These calculated values have been blurred a little, so none is exact

baddeleyite-type HfO₂, native O interstitial complexed with a native O interstitial (Oᵢ–Oᵢ)
functional: approximate HSE06
E_bind (Oᵢ⁺ + Oᵢ⁺ → (Oᵢ-Oᵢ)²⁺, energy released on pairing): 0.49 eV

bromellite (BeO), Li incorporated on the Be sublattice complexed with a vacant Be site (LiBe–VBe)
functional: approximate HSE06
remark: Li_Be–v_Be can rearrange into a lower defect
E_bind (neutral pair from neutral constituents, energy released on pairing): 1.7 eV

alpha-Al₂O₃ (space group R-3c), C incorporated on the Al sublattice complexed with a H interstitial (C_Al–Hᵢ)
functional: approximate HSE06
remark: C_Al–H_i(-4) can rearrange into a lower defect; some electrons of C_Al–H_i(-4) may be the host's own; C_Al–H_i(-4) may not be converged; the host may rearrange around C_Al–H_i(-3)
(3-/4-) defect level above the top of the valence band: 7.28 eV

wurtzite AlN (space group P63mc), Zr on Al's site next to a vacancy of Al
functional: approximate HSE06
remark: v_Al can rearrange into a lower defect
E_bind (Zr_Al⁺ + Va_Al⁻ → (Zr_Al-Va_Al)⁰, energy released on pairing): 1.54 eV